Approximate values from a learned model for possibly hypothetical materials

crystal, theory, remark, result
amorphous Al44Mg38Sb18 oxide, ML-r²SCAN, a learned potential made the glass, estimated gap with tail states 3.32 eV
melt-quenched amorphous Si₂₆.₇Sc₄.₉Y₃.₁O₆₅.₃, ML-HSE, a learned potential made the glass, estimated gap with tail states 5.85 eV
"melt-quenched amorphous gallium-germanium-sulfur (13 at.% Ga, 18 at.% Ge and 69 at.% S)", ML-r2SCAN+D3, a learned potential made the glass, estimated gap without tail states 2.09 eV
amorphous Si54Al46 oxide, ML-HSE, a learned potential made the glass, estimated gap with tail states 5.76 eV
melt-quenched amorphous Si₂₅.₆₄Sc₇.₄₃Sr₃.₃₄Ti₀.₇₄O₅₄.₀₅N₈.₈, ML-r²SCAN, a learned potential made the glass, estimated gap with tail states 3.35 eV
melt-quenched amorphous Si₃₁.₃Ta₂.₉Sc₂.₆O₄₁.₇N₂₁.₅, ML-r²SCAN, a learned potential made the glass, estimated gap with tail states 2.73 eV
amorphous Ge28Sb21Se29Te22, ML-r2SCAN+D3, a learned potential made the glass, estimated gap without tail states 1.15 eV
melt-quenched amorphous Mg₂₇.₉Si₁₀Sc₅.₇O₅₆.₄, ML-r²SCAN, a learned potential made the glass, estimated gap with tail states 4.02 eV